These calculated values have been blurred a little, so none is exact

| formula | symmetry | system | method | result |
|---|---|---|---|---|
| wurtzite GaN | - | one Mg atom in place of a host Ga atom in the first coordination shell of substitutional Mn on the Ga site | approximate HSE06 | complex binding energy, Mg_Ga(-1) + Mn_Ga(0) → Mg_Ga–Mn_Ga(-1) 0.16 eV |
| ferroelectric orthorhombic HfO2 | - | Si on Hf's site next to interstitial H | approximate HSE06 | pair binding energy for a Fermi level at the host's own trapped hole's level 0.01 eV |
| diamond cubic Si | Fd-3m | Ge on the Si sublattice in the first coordination shell of Li at an interstitial site | approximate HSE06 | binding energy with the Fermi level at the conduction band's bottom -0.27 eV |